gallium(010)/monolayer bismuth oxychloride contact by ML-r2SCAN+rVV10 => unrelaxed work of separation 0.21 J/m²
F2 Mg1 Mn1 O8 Tc2 V1 (space group P1, #1) by ML-HSE06 => estimated band gap 1.76 eV
Ta5Si3 on InAlAs2(110) by ML-r2SCAN with HSE06 band edges (remark: this method failed a lab check) => electron barrier 0.45 eV
V4Ir2CN (space group P-3m1) by ML-r2SCAN => estimated band gap 0.00 eV